compound; symmetry; system; method; remark; (0/+1) CTL above the VBM [eV]
C1 Ca1 Ge1 O5; #7; substitutional antimony on the germanium site (Sb_{Ge}); ML-DD-RSH-CAM; further charges may be stable; 5.1
In1 Na1 Se2; #122; sodium self-interstitial (Na_{i}); ML-r2SCAN+rVV10 with HSE06 band edges; further charges may be stable; 2.2
Ga4 Hg1 P4 Se1; #160; substitutional silicon on the gallium site (Si_{Ga}); ML-HSE; further charges may be stable; 1.6
S7 Sb1 Sc2; #5; interstitial hydrogen (H_{i}); ML-DD-RSH-CAM; further charges may be stable; 1.3
C2 Ca1; #139; interstitial hydrogen (H_{i}); ML-HSE; further charges may be stable; 2.6
O4 Si1 Zr1; #141; substitutional vanadium on the zirconium site; ML-PBE0; further charges may be stable; 1.3
Ca1 O2 Zn1; #33; substitutional chlorine on the oxygen site (Cl_{O}); ML-HSE; further charges may be stable; 3.8
Ba5 Ge2 N6; #19; nitrogen self-interstitial (N_{i}); ML-r2SCAN with HSE06 band edges; further charges may be stable; 1.1
As3 In4 P1; #215; substitutional sulfur on the phosphorus site (S_{P}); ML-DD-RSH-CAM; further charges may be stable; 0.7
Br10 N1 Re2 Tl3; #139; rhenium vacancy (V_{Re}); ML-HSE; further charges may be stable; 0.6
Ca3(BO3)2; R-3c; N on O's site; ML-HSE; further charges may be stable; 0.7
La3Au3Sb4; I-43d; Sb vacancy; ML-DD-RSH-CAM; further charges may be stable; 0.6
Li2 O5 Si2; #14; substitutional manganese on the lithium site (Mn_{Li}); ML-HSE; further charges may be stable; 5.4
Cu2 Hf1 Se1 Te2; #12; interstitial hydrogen (H_{i}); ML-r2SCAN with HSE06 band edges; further charges may be stable; 0.2
Ca1 Cd1 K2 P2; #72; substitutional germanium on the phosphorus site (Ge_{P}); ML-HSE; further charges may be stable; 0.2
Al2Te5; C2/m; Sb on Te's site; ML-r2SCAN+rVV10 with HSE06 band edges; further charges may be stable; 0.6